{"formula": "Y0.8Al0.2O1.5 deposited on monolayer WS2", "xc": "ML-r²SCAN with hybrid band edges", "remark": "a learned potential made the glass; this method failed a lab check", "electron barrier [eV]": 3.11}
{"formula": "tetragonal Ir4Ni2CuLa8", "sg": "No. 141", "xc": "ML-r²SCAN", "energy of formation [eV per atom]": -0.56}
{"formula": "Cu2AlGaO4", "sg": "P-3m1", "case": "Cu vacancy, in the growth that favours it most", "xc": "ML-r²SCAN with HSE06 band edges", "remark": "further charges may be stable", "formation energy with Fermi level in mid gap [eV]": 0.51}
{"formula": "Y2Au on top of Si(111), with Ba segregated at the interface", "xc": "ML-r²SCAN", "interface energy [J/m²]": -0.17}
{"formula": "monoclinic ThCu2BaS4", "sg": "No. 12", "xc": "ML-r²SCAN+rVV10", "mean electron mass [electron masses]": 0.73}
{"formula": "amorphous Ti50Sr45Ge5 oxide", "xc": "ML-r²SCAN+rVV10", "remark": "a learned potential made the glass", "density [g/cm³]": 4.17}
{"formula": "monoclinic TaCoSi2", "sg": "No. 4", "xc": "ML-r²SCAN", "bulk modulus [GPa]": 216}
{"formula": "monoclinic Au7Cu5", "sg": "No. 12", "xc": "ML-r²SCAN+rVV10", "bulk modulus [GPa]": 165}
{"formula": "Nb2CS2/monolayer WSSe (S side down)", "xc": "ML-r²SCAN+rVV10", "unrelaxed work of separation [J/m²]": 0.34}
{"formula": "Sr2SnTe3", "sg": "Immm", "xc": "ML-r²SCAN+rVV10", "hole mass [m_e]": 0.37}
{"formula": "tetragonal GaCo2Ti5C5(0 0 1) slab", "sg": "No. 123", "xc": "an ML model of the study of adsorption in HSE06 (starting from r²SCAN's structures)", "adsorption energy of CO by HSE06 [eV]": -1.18}
{"formula": "Se-Ge-Te-Si glass (27 at.% Ge, 22 at.% Te and 18 at.% Si, balance Se)", "xc": "ML-r²SCAN with HSE06's shift", "remark": "a learned potential made the glass; this method failed a lab check", "predicted Tauc gap [eV]": 1.04}
{"formula": "rhombohedral CaMg3O4", "sg": "No. 146", "case": "T/K = 300", "xc": "ML-r²SCAN", "isotopically pure lattice thermal conductivity [W/(m K)]": 12.4}
{"formula": "Pd(001)/K-terminated cubic perovskite-structured KMgF3(001) stack", "xc": "ML-r²SCAN+rVV10", "remark": "this method failed a lab check", "work of separation [J/m²]": 0.43}
{"formula": "monoclinic Fe2Ba7Se6F8(0 0 1) slab", "sg": "No. 12", "case": "from the bulk band edges", "xc": "ML-r²SCAN", "ionization potential [eV]": 4.36}
{"formula": "Zn(0001)/HfO2(−111) (baddeleyite type) stack", "xc": "ML-r²SCAN+rVV10 with HSE06 band edges", "electron barrier [eV]": 1.61}
{"formula": "H-doped Ir at 900 K", "xc": "ML-r²SCAN", "free energy of segregation to grain boundaries [eV]": -0.53}
{"formula": "ScNbSnC", "sg": "P63mc", "case": "(10-10) surface", "xc": "ML-r²SCAN", "surface energy [J/m²]": 1.52}
{"formula": "monoclinic MgSrBaTeO6", "sg": "No. 4", "xc": "ML-r²SCAN", "mean electron mass [electron masses]": 0.46}
{"formula": "monoclinic Nd6O8Se", "sg": "No. 12", "xc": "ML-r²SCAN", "remark": "4f levels left out", "predicted band gap [eV]": 3.23}
{"formula": "Ga(010)/monolayer phosphorene", "xc": "ML-r²SCAN+rVV10 with HSE06 band edges", "remark": "this method failed a lab check", "electron barrier [eV]": 0.56}
{"formula": "orthorhombic BiSCl", "sg": "No. 62", "xc": "ML-r²SCAN and r²SCAN+rVV10", "static permittivity": 38.9}
{"formula": "tetragonal BiInNi6(0 0 1) slab", "sg": "No. 123", "xc": "ML-RPBE", "adsorption energy of CO by RPBE [eV]": -1.74}
{"formula": "LaCuSiPd10", "sg": "P1", "case": "(11-1) surface", "xc": "ML-r²SCAN", "work function [eV]": 4.33}
{"formula": "KTaO3/LaAlxGa1−xO3 (x = 0.5) heterojunction on a (001) La0.5Bi0.5InO3 substrate", "xc": "an ML model of a dielectric-dependent hybrid + spin-orbit coupling", "remark": "this method failed a lab check", "electron barrier from the first layer into the second [eV]": 1.55}
{"formula": "hexagonal Co2Mg2I(0001) slab", "sg": "No. 194", "xc": "ML-r²SCAN+rVV10", "work function [eV]": 4.36}
{"formula": "InxAl1−xAs (x = 0.75)/GaAs1−xSbx (x = 0.8125) heterojunction on a (001) InP substrate", "xc": "ML-HSE06 + spin-orbit coupling", "remark": "this method failed a lab check", "hole barrier from the first layer into the second [eV]": -0.76}
{"formula": "interface between Al3Mo and Al2O3, interfacial oxygen 4.5 nm⁻²", "xc": "ML-r²SCAN", "remark": "a learned potential made the glass; this method failed a lab check", "effective work function [eV]": 3.77}
{"formula": "triclinic WLiO3", "sg": "No. 2", "xc": "ML-r²SCAN+rVV10", "shear modulus [GPa]": 48.8}
{"formula": "Eu on top of GaAs(001)", "xc": "ML-r²SCAN", "interface energy [J/m²]": -3.15}
{"formula": "CaSn2Se3", "sg": "P-3m1", "xc": "ML-r²SCAN", "mean electron mass [electron masses]": 0.227}
{"formula": "Cd-doped Mo at 650 K", "xc": "ML-r²SCAN", "free energy of segregation to grain boundaries [eV]": -1.00}